Read every value below as a machine-learned estimate of what the stated method would give, not as a calculation or measurement. Some random noise has been added.

The surrogate HSE06 data give the pair binding energy (neutral charge states, negative if unbound) for a single As vacancy immediately neighbouring an interstitial Ni atom in InGaAs2 (P-4m2) as 1.8 eV.
In the case of an added B atom on top of the layer paired with one Br atom in place of a host Se atom at nearest-neighbour distance in monolayer MoSe2, the neutral-state binding energy from surrogate HSE06 is about 2.2 eV.
For reference, the surrogate HSE06 neutral-pair binding energy for an interstitial Hf atom and Ge occupying one Sr site side by side in tetragonal SrTiO3 is 3.3 eV.
Here the complex binding energy (sum of the two neutral formation energies minus that of the neutral pair) for bulk 2H-WSe2 containing P substituting for Se and Mo substituting for W as nearest neighbours is given by surrogate HSE06 as 0.4 eV.
The surrogate HSE06 value of the neutral complex binding energy for a vacancy on the Zn sublattice immediately neighbouring the Mn-on-Zn substitution in wurtzite ZnO is 3.00 eV.
Density functional theory with surrogate HSE06 puts the pair binding energy for the nearest-neighbour configuration of one Te atom in place of a host O atom and an interstitial Ru atom in monoclinic HfO2 (remark: all defects neutral) at 0.4 eV.
Q: What is the surrogate HSE06 binding energy for substitutional Mo on the Hf site directly beside a single Ag interstitial in polar orthorhombic HfO2 (remark: all defects neutral)? A: 4.4 eV.
For a system consisting of quartz-type GeO2 containing an empty Ge lattice site and a single Sr atom replacing Ge as nearest neighbours, the surrogate HSE06 complex binding energy (sum of the two neutral formation energies minus that of the neutral pair) is 3.6 eV.
Using surrogate HSE06, we find that the defect-pair binding energy (all species neutral, positive for attraction) for In2O3 (Ia-3) with one S atom in an interstitial position sitting right next to Si substituting for O is about 3.58 eV.
According to surrogate HSE06, the neutral-state binding energy for the first-neighbour pair formed by the Sb_O substitutional defect and Au at an interstitial site in wurtzite ZnO equals 1.1 eV.
